Values estimated by a neural network for real and hypothetical materials:

With ML-r²SCAN+rVV10, we obtain for K2FeTe2 (space group No. 71) (at 300 kelvin) a lattice thermal conductivity in 100 nm grains of 1.03 W/(m K).
With ML-r2SCAN, we obtain for Ca2Ta2Bi4Te2Pb2O23 (space group No. 160) (at 300 kelvin) a lattice thermal diffusivity of 0.58 mm²/s.
Calculations on Ac2NiO4 (space group No. 139) with ML-r²SCAN+U shifted to the HSE06 gap yield a refractive index at 589 nm of 2.16.
Calculations on Ba5As2OSe (space group P4/mmm) with ML-HSE06 yield a predicted least direct gap with spin-orbit coupling of 1.05 eV.
Calculations on Mg2Ir4GaB (space group No. 166) with ML-r2SCAN yield a width of hyperbolic range of 0.000 eV.
With ML-r²SCAN+rVV10 shifted to the HSE06 gap, we obtain for LiSr7Bi3Te3 (space group No. 146) a refractive index at long wavelengths of 2.78.
Calculations on Na2InI2F2 (space group P63/mcm) with ML-r2SCAN yield an isochoric specific heat at 298 K of 0.365 J/(g K).
Calculations on PrMo6O8 (space group R-3) with ML-r2SCAN yield a lowest plasma frequency of 1.04 eV.
With ML-r²SCAN shifted to the HSE06 gap + spin-orbit coupling, we obtain for Rb4ThPt2F12 (space group R32) an onset of direct absorption at 1 per μm of 3.78 eV.
Calculations on Zn(0001)/spinel-type MgAl2O4(001) with ML-r²SCAN+rVV10 (remark: this method failed a lab check) yield a work of adhesion (at most twice the metal's surface energy) of 0.475 J/m².
Calculations on a calcium-site vacancy (V_Ca) in Ca2CdSe3 (space group No. 9) (defect formation energy minimized over growth conditions) with ML-r²SCAN+rVV10 with HSE06 band edges (remark: further charges may be stable) yield a formation energy with Fermi level at valence band top (charge +2) of 0.78 eV.
With ML-r²SCAN+rVV10 shifted to the HSE06 gap, we obtain for Na2Sc2TeS3 (space group P3m1) a birefringence at 589 nm of 0.49.
Calculations on HfBe2 (space group No. 227) with ML-r2SCAN yield a states at the Fermi level of 0.436 per eV per atom.
With ML-r2SCAN, we obtain for Zr4FeCu3 (space group P4/mmm) a highest plasma frequency of 4.35 eV.
Calculations on Te15H18N2O5 (space group P-1) with ML-r²SCAN+rVV10 yield a distance to the next conduction band of 0.15 eV.
With ML-r2SCAN, we obtain for Np4O5 (space group No. 137) a vibrational free energy (100 K) of 40.3 meV/atom.